ML-HSE06 gives Pr3(BO3)S3 (space group P-1) (remark: 4f levels left out) a predicted band gap of 2.39 eV.

ML-r²SCAN+rVV10 gives Bi2SCl2O (space group Cccm) a predicted band gap of 1.96 eV.

ML-r²SCAN and r²SCAN+rVV10 predicts that Y2Te3 (yttrium(III) telluride) (space group R-3m) has a static dielectric constant ε_0 of 15.1.

ML-r²SCAN with HSE06 band edges predicts that Mg on Sc's site in Sc2Se3 (space group Fddd) (in the growth that favours it most) (remark: further charges may be stable) has an E_form (E_F at midgap) of 0.22 eV.